Estimates from a network trained on simulations for possibly hypothetical materials (not first-principles results).

Fm-3m Al(111) on Fm-3m LiCl(100)
functional: ML-r2SCAN+rVV10 with HSE06 band edges
remark: this method failed a lab check
electron barrier: 3.81 eV